Values estimated by a neural network for real and hypothetical materials (not first-principles results):

[ML-QSGW] ullmannite-type IrBiSe: estimated band gap = 1.13 eV